Surrogate-model predictions

cubic diamond (C), C–F defect pair (C_{i}–F_{i})
functional: ML-estimated HSE06
remark: shallow levels aren't counted
transition level below conduction band (-1/-2): 0.16 eV

hexagonal BN, O–Sb defect pair (ON–SbB)
functional: ML-predicted HSE06
binding energy (positive if they attract) (Fermi level at the valence band's top): -1.85 eV

rutile GeO2 (P42/mnm), Ba on Ge's site next to Y on Ge's site
functional: surrogate HSE06
remark: shallow levels aren't counted
transition level above valence band (+1/0): 0.71 eV

wurtzite GaN (P63mc), La on Ga's site next to a vacancy of Ga
functional: ML-estimated HSE06
remark: shallow levels aren't counted
transition level above valence band (0/-1): 1.61 eV

wurtzite BeO, diffusion of interstitial C, doubly positive
functional: surrogate r²SCAN
migration barrier: 2.02 eV

cadmium telluride CdTe, O–Cu defect pair (O_{Te}–Cu_{i})
functional: ML-HSE06
binding energy (positive if they attract) (O_Te(0) + Cu_i(+1) → O_Te–Cu_i(+1)): 0.14 eV

rhombohedral LiTaO3, diffusion of interstitial Al, singly positive
functional: ML-estimated r²SCAN
migration barrier: 1.52 eV

rutile TiO2, Fe–Sc defect pair (FeTi–ScTi)
functional: ML-estimated HSE06
remark: shallow levels aren't counted
transition level above valence band (-2/-3): 3.18 eV

aluminum nitride AlN, Fe–Ge defect pair (FeAl–GeAl)
functional: estimated HSE06
remark: shallow levels aren't counted
transition level above valence band (0/-2): 5.11 eV

InGaZnO4 (P2/m), Mg on Zn's site next to Na on In's site, an ordered alloy
functional: ML-estimated HSE06
binding energy (positive if they attract) (between neutral defects): 0.04 eV

hcp Ti, vacancy-mediated F diffusion on the Ti sublattice
functional: surrogate r²SCAN
migration barrier: 1.28 eV

gallium arsenide GaAs, Be–Ti defect pair (BeGa–TiGa)
functional: surrogate HSE06
remark: shallow levels aren't counted
transition level above valence band (0/-1): 0.94 eV